Rough figures, taken from calculations and perturbed at random.

The approximate PBE0 E_b (F_{O}• + V_{O}× → (F_{O}–V_{O})•, energy released on pairing) for a pair made of an O-site vacancy and F at the O position in rhombohedral perovskite LaAlO₃ is 0.0 eV.
Density functional theory with approximate r2SCAN meta-GGA puts the E_b (P_{Ge}• + P_{Ge}• → (P_{Ge}–P_{Ge})••, energy released on pairing) for a pair made of P at the Ge position and P at the Ge position in α-quartz GeO₂ at -1.28 eV.
Evaluating the E_b (F_{O}• + V_{O}•• → (F_{O}–V_{O})•••, energy released on pairing) for a pair made of an O-site vacancy and F at the O position in zircon-type ZrSiO₄ with approximate r2SCAN meta-GGA gives 0.05 eV.
Density functional theory with approximate PBE0 puts the E_b (N_{O}••• + Ti_{Hf}× → (N_{O}–Ti_{Hf})•••, energy released on pairing) for N on O's site next to Ti on Hf's site in HfZrO4 (Pc, an ordered alloy) at 1.72 eV.
Within approximate HSE06 hybrid DFT, the E_b (As_{Te}′ + As_{Te}× → (As_{Te}–As_{Te})′, energy released on pairing) for a pair made of As at the Te position and As at the Te position in zinc-blende CdTe (F4̄3m) (remark: a lower state of As_Te–As_Te(-1) may be missing) comes to about 0.25 eV.
Density functional theory with approximate PBE0 puts the E_b (Sr_{Zr}′′ + Ti_{Zr}′ → (Sr_{Zr}–Ti_{Zr})′′′, energy released on pairing) for a pair made of Ti at the Zr position and Sr at the Zr position in baddeleyite (ZrO₂) at about 0.0 eV.
The table lists the approximate r2SCAN meta-GGA E_b (Cu_{Zn}× + N_{O}× → (Cu_{Zn}–N_{O})×, energy released on pairing) for a pair made of N at the O position and Cu at the Zn position in wurtzite ZnO as about 0.88 eV.
Approximate r2SCAN meta-GGA | a pair made of Ta at the Zr position and N at the O position in baddeleyite (ZrO₂) | E_b (N_{O}•• + Ta_{Zr}• → (N_{O}–Ta_{Zr})•••, energy released on pairing) | about -0.1 eV
We report the approximate PBE0 E_b (Al_{Si}′ + V_{O}× → (Al_{Si}–V_{O})′, energy released on pairing) for Al on Si's site next to a vacancy of O in Si2N2O (Cmc21) as about 0.1 eV.
